Estimates, from a fitted model

Correction: the ML-estimated transverse sound velocity of Zn<sub>0.06</sub>P<sub>0.94</sub> is 2.93 km s⁻¹.